Machine-learning estimates, not calculations

{"compound": "film of Al(111) on PdSi(011)", "method": "ML-estimated r2SCAN+rVV10", "remark": "this method has passed no lab check, and failed one on pairs that react", "separation work [J/m^2]": 2.1}
{"compound": "R-3c LaAlO3(10-14) on Pm-3m SrMnO3(110)", "method": "ML-estimated r2SCAN+rVV10", "ideal work of separation (W_sep) [J/m^2]": 3.6}
{"compound": "I41/a CaWO4(001) on Pbcn CaNb2O6(010)", "method": "ML-estimated r2SCAN+rVV10", "ideal work of separation (W_sep) [J/m^2]": 1.7}
{"compound": "Pmmn Cu3Sn(001) on P42/mnm MoO2(100)", "method": "ML-estimated r2SCAN+rVV10", "ideal work of separation (W_sep) [J/m^2]": 0.6}
{"compound": "I41/a HfGeO4(112) on Fm-3m ZrO2(111)", "method": "ML-estimated r2SCAN+rVV10", "ideal work of separation (W_sep) [J/m^2]": 3}
{"compound": "film of P63/mmc Zr(10-11) on P21/c MoO2(10-1)", "method": "ML-estimated r2SCAN+rVV10", "ideal work of separation (W_sep) [J/m^2]": 4.2}
{"compound": "film of Pd(111) on C54-structured TiSi2(001)", "method": "ML-estimated r2SCAN+rVV10", "remark": "this method has passed no lab check, and failed one on pairs that react", "separation work [J/m^2]": 4.3}
{"compound": "Pnma GaO2H(100) on F-43m BP(100)", "method": "ML-estimated r2SCAN+rVV10", "ideal work of separation (W_sep) [J/m^2]": 1.5}
{"compound": "R-3m YOF(0001) on Fm-3m BaS(100)", "method": "ML-estimated r2SCAN+rVV10", "ideal work of separation (W_sep) [J/m^2]": 0.3}
{"compound": "P63mc AlN(10-10) on Pmc21 ScAlN2(100) [wurtzite (11-20)]", "method": "ML-estimated r2SCAN+rVV10", "ideal work of separation (W_sep) [J/m^2]": 2.1}
{"compound": "film of P4/nmm NdOCl(001) on I4/mmm Sr2TiO4(001)", "method": "ML-estimated r2SCAN+rVV10", "ideal work of separation (W_sep) [J/m^2]": 0.5}
{"compound": "film of Fm-3m Co2FeAl(110) on P6/mmm YSi2(11-20)", "method": "ML-estimated r2SCAN+rVV10", "ideal work of separation (W_sep) [J/m^2]": 3}
{"compound": "film of P-6m2 NbN(10-10) on Pm-3m TmTl(110)", "method": "ML-estimated r2SCAN+rVV10", "ideal work of separation (W_sep) [J/m^2]": 2.5}
{"compound": "film of Im-3m Cr(110) on R-3m CdCN2(01-12)", "method": "ML-estimated r2SCAN+rVV10", "remark": "this method failed a lab check: work of separation", "ideal work of separation (W_sep) [J/m^2]": 2.1}
{"compound": "Cu(111) on CaF2(111) (fluorite structure)", "method": "ML-estimated r2SCAN+rVV10", "remark": "this method failed a lab check: a work of adhesion's change between two substrates", "separation work [J/m^2]": 0.4}
{"compound": "I41/amd Sn(110) on Fm-3m Ba2MgWO6(100)", "method": "ML-estimated r2SCAN+rVV10", "remark": "this method failed a lab check: work of separation", "ideal work of separation (W_sep) [J/m^2]": 0.8}
{"compound": "film of Fm-3m Pd(110) on Fm-3m NaBr(100)", "method": "ML-estimated r2SCAN+rVV10", "remark": "this method failed a lab check: work of separation", "ideal work of separation (W_sep) [J/m^2]": 0.7}
{"compound": "film of I4/mmm TaNi2(001) on P-3m1 PtSe2(0001)", "method": "ML-estimated r2SCAN+rVV10", "ideal work of separation (W_sep) [J/m^2]": 1.9}
{"compound": "film of I4/mmm TaNi2(110) on R-3m La2GeI2(0001)", "method": "ML-estimated r2SCAN+rVV10", "remark": "this method failed a lab check: work of separation", "ideal work of separation (W_sep) [J/m^2]": 0.7}
{"compound": "film of P63/mmc Co(10-11) on I41md NbAs(001)", "method": "ML-estimated r2SCAN+rVV10", "ideal work of separation (W_sep) [J/m^2]": 4.5}
{"compound": "film of Fddd BaAu2P4(001) on P3121 Se(10-10)", "method": "ML-estimated r2SCAN+rVV10", "ideal work of separation (W_sep) [J/m^2]": 0.4}
{"compound": "film of Fm-3m Co2FeGa(100) on Pbam PbZrO3(001)", "method": "ML-estimated r2SCAN+rVV10", "remark": "this method failed a lab check: work of separation", "ideal work of separation (W_sep) [J/m^2]": 2.3}
{"compound": "film of Pm-3m YB6(111) on P63/mmc NbSe2(0001)", "method": "ML-estimated r2SCAN+rVV10", "ideal work of separation (W_sep) [J/m^2]": 0.9}
{"compound": "film of Pmmn Cu3Ge(001) on Pmmn RuB2(110)", "method": "ML-estimated r2SCAN+rVV10", "ideal work of separation (W_sep) [J/m^2]": 2.8}
{"compound": "film of I4/mmm In(110) on Pm-3m Ni3Si(110)", "method": "ML-estimated r2SCAN+rVV10", "ideal work of separation (W_sep) [J/m^2]": 3.2}
{"compound": "film of Fm-3m LiH(100) on P63/mmc CuScO2(11-20)", "method": "ML-estimated r2SCAN+rVV10", "ideal work of separation (W_sep) [J/m^2]": 0.9}
{"compound": "Fd-3m MgCu2(110) on Im-3m Na(110)", "method": "ML-estimated r2SCAN+rVV10", "ideal work of separation (W_sep) [J/m^2]": 1.3}
{"compound": "film of Fm-3m SrF2(111) on F-43m BeS(111)B", "method": "ML-estimated r2SCAN+rVV10", "ideal work of separation (W_sep) [J/m^2]": 0.9}
{"compound": "film of P-3m1 CaMg2N2(0001) on P42/ncm AuI(001)", "method": "ML-estimated r2SCAN+rVV10", "ideal work of separation (W_sep) [J/m^2]": 0.4}
{"compound": "film of Cmcm NiB(010) on R-3m LaCuO2(01-12)", "method": "ML-estimated r2SCAN+rVV10", "remark": "this method failed a lab check: work of separation", "ideal work of separation (W_sep) [J/m^2]": 1.2}
{"compound": "film of P6/mmm AlB2(0001) on Pnma Ni2Ge(100)", "method": "ML-estimated r2SCAN+rVV10", "ideal work of separation (W_sep) [J/m^2]": 3.1}
{"compound": "P63/mcm Mn5Ge3(10-10) on Pm-3n W(110)", "method": "ML-estimated r2SCAN+rVV10", "ideal work of separation (W_sep) [J/m^2]": 4.4}